According to ML-r2SCAN+rVV10, Sb(0001)/Ti2N(101) (anti-rutile type) (remark: this method failed a lab check) has an ideal work of separation (W_sep) of 1.94 J/m². At the ML-r2SCAN+rVV10 level, Pt(111)/W2C(111) (ζ-Fe2N type) (remark: this method failed a lab check) shows an ideal work of separation (W_sep) of 4.24 J/m². According to ML-r2SCAN+rVV10, V(110)/Sr-terminated SrMoO3(001) (cubic perovskite type) (remark: this method failed a lab check) has an ideal work of separation (W_sep) of 1.80 J/m². According to ML-r2SCAN+rVV10, Re(0001)/ZrSi(111) (FeB type) (remark: this method failed a lab check) has an ideal work of separation (W_sep) of 4.05 J/m². According to ML-r2SCAN+rVV10, Mo(110)/NbSi2(11−21) (C40 type) (remark: this method failed a lab check) has an ideal work of separation (W_sep) of 4.51 J/m². According to ML-r2SCAN+rVV10, Cd(0001) on Mo2N(101) (anti-anatase structure) (remark: this method failed a lab check) has an ideal work of separation (W_sep) of 1.84 J/m². At the ML-r2SCAN+rVV10 level, Ga(010)/HfO2(111) (baddeleyite structure) (remark: this method failed a lab check) shows an ideal work of separation (W_sep) of 0.78 J/m². According to ML-r2SCAN+rVV10, Zr(0001)/ZrO2(−111) (baddeleyite structure) (remark: this method failed a lab check) has an ideal work of separation (W_sep) of 2.34 J/m².